Task: estimate the ML-r2SCAN+rVV10 result for In2NOF11 (P1).
Answer: bulk modulus B0 23.7 GPa

Q: What does ML-r2SCAN with hybrid band edges give for the 3C-SiC/MgxBe1−xO (x = 0.7) interface (remark: a learned potential made the glass; this method failed a lab check)?
A: The electron tunneling barrier is 3.00 eV.